Calculated results with some random noise added

4H-silicon carbide, substitutional Ti impurity at the Si site complexed with a native C interstitial | approximate HSE06 | (2−/1−) defect level above the top of the valence band 2.52 eV
alpha-gallium(III) nitride, missing Ga atom complexed with a H interstitial | approximate HSE06 | (1−/0) defect level above the top of the valence band 1.54 eV
beta-Ga2O3 (C2/m), C on O's site next to F on O's site | approximate HSE06 (remark: C_O–F_O(+5) may not be converged; the host may rearrange around C_O–F_O(+3)) | (3+/5+) defect level above the top of the valence band 2.55 eV
diamond cubic silicon (#227), Zn at a substitutional site complexed with Zn at a substitutional site | approximate HSE06 | (1−/0) defect level above the top of the valence band 0.25 eV
HZO (#7), substitutional Si impurity at the Hf site complexed with a substitutional W impurity at the Hf site, modeled as an ordered alloy | approximate HSE06 | (1−/0) defect level above the top of the valence band 4.13 eV
monoclinic zirconium dioxide (#14), substitutional C impurity at the O site complexed with a substitutional Nb impurity at the Zr site | approximate HSE06 | (1−/3+) defect level above the top of the valence band 2.78 eV
rutile TiO2 (P42/mnm), Al on Ti's site next to Nb on Ti's site | approximate HSE06 (remark: sensitive to the host's soft mode) | (0/1+) defect level above the top of the valence band 0.4 eV
HfO2 (Pca21), Ta on Hf's site | approximate HSE06 (remark: some electrons of Ta_Hf(-3) may be the host's own; some electrons of Ta_Hf(-4) may be the host's own) | (4−/3−) defect level above the top of the valence band 5.45 eV
wurtzite beryllia (#186), substitutional F impurity at the O site complexed with a missing O atom | approximate HSE06 | (1+/3+) defect level above the top of the valence band 3.75 eV